Approximate values from a learned model for materials that may not exist.

We ran ML-r2SCAN on a-Al–Si–La–O–N (27.4 at.% Al, 11.6 at.% Si, 2.5 at.% La, 39.2 at.% O and 19.3 at.% N) (remark: a learned potential made the glass) and found that its predicted band gap including tail states is 3.2 eV.
When a-GaGeAsSeS (atomic ratio Ga:Ge:As:Se:S = 8:6:34:19:33) is calculated with ML-r²SCAN+D3 (remark: a learned potential made the glass), the predicted bandgap without tail states is 1.7 eV.
We ran ML-HSE06 on amorphous As13Ga5Si6Se76 (remark: a learned potential made the glass) and found that its predicted bandgap without tail states is 2.2 eV.
We ran ML-r2SCAN on a-Si–Al–Y–O–N (14.8 at.% Si, 14 at.% Al, 11.2 at.% Y, 45 at.% O and 15 at.% N) (remark: a learned potential made the glass) and found that its predicted band gap including tail states is 3.5 eV.
We ran ML-HSE06 on a-Si–La–O–N (24.1 at.% Si, 12.4 at.% La, 56.5 at.% O and 7 at.% N) (remark: a learned potential made the glass) and found that its predicted band gap including tail states is 4.9 eV.
When a-GeAsS (atomic ratio Ge:As:S = 17:16:67) is calculated with ML-HSE06 (remark: a learned potential made the glass), the predicted bandgap without tail states is 3.0 eV.
When a-GeSiTe (atomic ratio Ge:Si:Te = 10:24:66) is calculated with ML-r²SCAN+D3 (remark: a learned potential made the glass), the predicted bandgap without tail states is 1.2 eV.
We ran ML-r²SCAN+D3 on a-SiAsSe (atomic ratio Si:As:Se = 26:26:48) (remark: a learned potential made the glass) and found that its predicted bandgap without tail states is 2.0 eV.
When a-Sr21.8Si16.4La2.9O58.9 is calculated with ML-HSE06 (remark: a learned potential made the glass), the predicted band gap including tail states is 5.2 eV.
We ran ML-r2SCAN on a-Si–Mg–Lu–O–N (22.6 at.% Si, 10.1 at.% Mg, 9.2 at.% Lu, 36 at.% O and 22.1 at.% N) (remark: a learned potential made the glass) and found that its predicted band gap including tail states is 3.3 eV.
We ran ML-HSE06 on a-Al–Si–O–N (22.2 at.% Al, 17.4 at.% Si, 44.7 at.% O and 15.7 at.% N) (remark: a learned potential made the glass) and found that its predicted band gap including tail states is 4.4 eV.
When amorphous As13Sb13S74 is calculated with ML-r²SCAN+D3 (remark: a learned potential made the glass), the predicted bandgap without tail states is 1.7 eV.
When a-Ga₇As₆S₈₇ is calculated with ML-r²SCAN+D3 (remark: a learned potential made the glass), the predicted bandgap without tail states is 2.0 eV.
When a-La26.2Te10Mg2.3O61.5 is calculated with ML-HSE06 (remark: a learned potential made the glass), the predicted band gap including tail states is 4.1 eV.
We ran ML-HSE06 on amorphous Ge41Si12S40Se7 (remark: a learned potential made the glass) and found that its predicted bandgap without tail states is 2.0 eV.
When amorphous As63Mg37 oxynitride with 40% N is calculated with ML-HSE06 (remark: a learned potential made the glass), the predicted band gap including tail states is 3.4 eV.
When a-Si20La14.7Ti1.1O64.2 is calculated with ML-HSE06 (remark: a learned potential made the glass), the predicted band gap including tail states is 5.4 eV.
When a-GeSeS (atomic ratio Ge:Se:S = 15:20:65) is calculated with ML-HSE06 (remark: a learned potential made the glass), the predicted bandgap without tail states is 3.0 eV.
We ran ML-HSE06 on amorphous Ge24Ga9As8Se19Te40 (remark: a learned potential made the glass) and found that its predicted bandgap without tail states is 1.5 eV.
When amorphous 80SiO₂·16SrO·4TiO₂ is calculated with ML-HSE06 (remark: a learned potential made the glass), the predicted band gap including tail states is 4.8 eV.
We ran ML-r²SCAN+D3 on a-As₃₀Te₁₆Se₃₂S₂₂ (remark: a learned potential made the glass) and found that its predicted bandgap without tail states is 1.5 eV.
When amorphous Ga17Ge12Se71 is calculated with ML-HSE06 (remark: a learned potential made the glass), the predicted bandgap without tail states is 2.1 eV.
When amorphous As22Sb9Se69 is calculated with ML-HSE06 (remark: a learned potential made the glass), the predicted bandgap without tail states is 1.9 eV.
We ran ML-HSE06 on a-GaSbS (atomic ratio Ga:Sb:S = 4:10:86) (remark: a learned potential made the glass) and found that its predicted bandgap without tail states is 2.4 eV.